Compound & Space group & Functional & Reflectance below the gap \\
\hline
Cr$_{8}$ZnBe$_{3}$Se$_{16}$ & P31m & ML-HSE & 0.256 \\